# Values estimated by a neural network for real and hypothetical materials (not simulated directly)

- Al2Sn2MgLa (P-62m): ML-DFT-r2SCAN reflectivity at the dip 59.0 %
- Hg2AgRb3Cl9 (P-3m1): ML-r²SCAN+rVV10 reflectivity at the dip 2.2 %
- Cr3TaYLa3Ge4 (P21/c): ML-DFT-r2SCAN reflectivity at the dip 44.6 %
- SrAu2Ga3 (Cmmm): ML-DFT-r2SCAN reflectivity at the dip 60.2 %
- Y4P3 (R-3m): ML-r²SCAN+rVV10 reflectivity at the dip 24.2 %
- In2AgCu (I-4m2): ML-DFT-r2SCAN reflectivity at the dip 74.1 %
- Sr3Rh2Al (Pmna): ML-DFT-r2SCAN reflectivity at the dip 45.0 %
- Sc4CuBi4Pd2Au3 (P4/mmm): ML-DFT-r2SCAN reflectivity at the dip 50.9 %
- ZnNiMn4 (P4/mmm): ML-DFT-r2SCAN reflectivity at the dip 46.4 %
- Sn2Pb2La5 (Cmce): ML-DFT-r2SCAN reflectivity at the dip 40.6 %
- RhMn2Pd3 (P4/mmm): ML-DFT-r2SCAN reflectivity at the dip 56.6 %
- TbZrPt6 (P4/mmm): ML-DFT-r2SCAN reflectivity at the dip 52.8 %